Q: What does ML-r2SCAN with HSE06 band edges give for C(i) in cubic Si [No. 227] (at the allowed chemical potentials that minimize its formation energy) (remark: further charges may be stable)?
A: The formation energy with Fermi level in mid gap is 4.4 eV.

Q: What does ML-r2SCAN with HSE06 band edges give for Hf(Ga) in orthorhombic Ga5As3S3 [No. 25] (at the allowed chemical potentials that minimize its formation energy) (remark: further charges may be stable)?
A: The formation energy with Fermi level in mid gap is 1.7 eV.

Q: What does ML-r2SCAN+rVV10 with HSE06 band edges give for H(i) in orthorhombic InAl4Sb5 [No. 44] (at the allowed chemical potentials that minimize its formation energy) (remark: further charges may be stable)?
A: The formation energy with Fermi level in mid gap is 1.5 eV.

Task: estimate the ML-r2SCAN with HSE06 band edges result for H(i) in tetragonal Zn2SnSiAs4 [No. 82] (at the allowed chemical potentials that minimize its formation energy) (remark: further charges may be stable).
Answer: formation energy with Fermi level in mid gap 1.8 eV

Q: What does ML-r2SCAN+rVV10 with HSE06 band edges give for S(P) in hexagonal InP [No. 186] (at the allowed chemical potentials that minimize its formation energy) (remark: further charges may be stable)?
A: The formation energy with Fermi level in mid gap is 0.0 eV.

Task: estimate the ML-r2SCAN with HSE06 band edges result for Pd(Mo) in orthorhombic Mo2O4(P2O7) [No. 62] (at the allowed chemical potentials that minimize its formation energy) (remark: further charges may be stable).
Answer: formation energy with Fermi level in mid gap 4.6 eV

Q: What does ML-r2SCAN with HSE06 band edges give for Li(Ba) in monoclinic BaMoO3(SeO3) [No. 14] (at the allowed chemical potentials that minimize its formation energy) (remark: further charges may be stable)?
A: The formation energy with Fermi level in mid gap is 1.3 eV.

Q: What does an ML model of the study of a defect (r2SCAN, against HSE06's band edges) give for H(i) in cubic Li3TaTe4 [No. 215] (remark: further charges may be stable)?
A: The defect's formation energy in mid-gap, under the growth that favours it is 1.9 eV.

Task: estimate the ML-r2SCAN with HSE06 band edges result for Ce(Ga) in tetragonal Ag2GaAlS4 [No. 82] (at the allowed chemical potentials that minimize its formation energy) (remark: further charges may be stable).
Answer: formation energy with Fermi level in mid gap 1.8 eV

Task: estimate the ML-r2SCAN with HSE06 band edges result for Nb(Cu) in orthorhombic CuTiO3 [No. 44] (at the allowed chemical potentials that minimize its formation energy) (remark: further charges may be stable).
Answer: formation energy with Fermi level in mid gap 1.0 eV

Q: What does ML-r2SCAN with HSE06 band edges give for K(Ba) in orthorhombic BaAl4O7 [No. 31] (at the allowed chemical potentials that minimize its formation energy) (remark: further charges may be stable)?
A: The formation energy with Fermi level in mid gap is 0.2 eV.

Task: estimate the ML-r2SCAN with HSE06 band edges result for Mg on Zr's site in BaZrO3 [R-3c] (in the growth that favours it most) (remark: further charges may be stable).
Answer: formation energy with Fermi level in mid gap -0.3 eV

Task: estimate the ML-r2SCAN+rVV10 with HSE06 band edges result for F(S) in monoclinic Y2Ag2Se3S [No. 8] (at the allowed chemical potentials that minimize its formation energy) (remark: further charges may be stable).
Answer: formation energy with Fermi level in mid gap 1.8 eV

Q: What does ML-r2SCAN with HSE06 band edges give for Fe on Cu's site in Cu2CdSiSeS3 [Cm] (in the growth that favours it most) (remark: further charges may be stable)?
A: The formation energy with Fermi level in mid gap is 0.8 eV.

Task: estimate the ML-r2SCAN+rVV10 with HSE06 band edges result for C(Se) in monoclinic Zr2SeS3 [No. 12] (at the allowed chemical potentials that minimize its formation energy) (remark: further charges may be stable).
Answer: formation energy with Fermi level in mid gap 2.9 eV

Task: estimate the ML model of the study of a defect (r2SCAN+rVV10, against HSE06's band edges) result for As(Se) in monoclinic Li4In6Se11 [No. 5] (remark: further charges may be stable).
Answer: defect's formation energy in mid-gap, under the growth that favours it 1.2 eV

Task: estimate the ML-r2SCAN with HSE06 band edges result for V(Se) in monoclinic Cu2ZnSiO2Se2 [No. 5] (at the allowed chemical potentials that minimize its formation energy) (remark: further charges may be stable).
Answer: formation energy with Fermi level in mid gap 2.2 eV

Task: estimate the ML-r2SCAN with HSE06 band edges result for Li(Zn) in cubic Cd3ZnS4 [No. 215] (at the allowed chemical potentials that minimize its formation energy) (remark: further charges may be stable).
Answer: formation energy with Fermi level in mid gap 0.2 eV

Q: What does ML-r2SCAN with HSE06 band edges give for F on O's site in CaY2ZrO6 [R3] (in the growth that favours it most) (remark: further charges may be stable)?
A: The formation energy with Fermi level in mid gap is -1.0 eV.

Task: estimate the ML-r2SCAN with HSE06 band edges result for C(P) in orthorhombic NaP [No. 19] (at the allowed chemical potentials that minimize its formation energy) (remark: further charges may be stable).
Answer: formation energy with Fermi level in mid gap 2.6 eV

Q: What does an ML model of the study of a defect (r2SCAN, against HSE06's band edges) give for Li(i) in monoclinic Ag6SbTe4AsO4 [No. 4] (remark: further charges may be stable)?
A: The defect's formation energy in mid-gap, under the growth that favours it is 1.1 eV.

Task: estimate the ML model of the study of a defect (r2SCAN, against HSE06's band edges) result for Mn(Ge) in orthorhombic MgGeO3 [No. 62] (remark: further charges may be stable).
Answer: defect's formation energy in mid-gap, under the growth that favours it 0.1 eV

Task: estimate the ML-r2SCAN with HSE06 band edges result for interstitial H in SrTaF7 [P21/m] (in the growth that favours it most) (remark: further charges may be stable).
Answer: formation energy with Fermi level in mid gap 0.3 eV

Q: What does ML-r2SCAN+rVV10 with HSE06 band edges give for interstitial S in B2TeS2 [I41md] (in the growth that favours it most) (remark: further charges may be stable)?
A: The formation energy with Fermi level in mid gap is 2.7 eV.

Task: estimate the ML-r2SCAN with HSE06 band edges result for Al(Ti) in orthorhombic In2TiO5 [No. 62] (at the allowed chemical potentials that minimize its formation energy) (remark: further charges may be stable).
Answer: formation energy with Fermi level in mid gap 0.9 eV

Task: estimate the ML model of the study of a defect (r2SCAN, against HSE06's band edges) result for H(i) in beta-SrAl2O4 [No. 173] (remark: further charges may be stable).
Answer: defect's formation energy in mid-gap, under the growth that favours it 1.0 eV

Task: estimate the ML-r2SCAN with HSE06 band edges result for Ga vacancy in Ga2O3 [R-3c] (in the growth that favours it most) (remark: further charges may be stable).
Answer: formation energy with Fermi level in mid gap 4.7 eV

Q: What does an ML model of the study of a defect (r2SCAN, against HSE06's band edges) give for interstitial Ag in NiSi64 [R-3m] (remark: further charges may be stable)?
A: The defect's formation energy in mid-gap, under the growth that favours it is 2.2 eV.

Task: estimate the ML-r2SCAN with HSE06 band edges result for Cr(In) in orthorhombic AcInO3 [No. 62] (at the allowed chemical potentials that minimize its formation energy) (remark: further charges may be stable).
Answer: formation energy with Fermi level in mid gap 0.2 eV

Task: estimate the ML-r2SCAN with HSE06 band edges result for Tb(Li) in cubic Li2MgSi [No. 215] (at the allowed chemical potentials that minimize its formation energy) (remark: further charges may be stable).
Answer: formation energy with Fermi level in mid gap 1.8 eV

Q: What does ML-r2SCAN with HSE06 band edges give for N(O) in monoclinic Ca2MgWO6 [No. 14] (at the allowed chemical potentials that minimize its formation energy) (remark: further charges may be stable)?
A: The formation energy with Fermi level in mid gap is 2.1 eV.

Q: What does ML-r2SCAN+rVV10 with HSE06 band edges give for H(i) in orthorhombic CdSnAsP [No. 24] (at the allowed chemical potentials that minimize its formation energy) (remark: further charges may be stable)?
A: The formation energy with Fermi level in mid gap is 1.1 eV.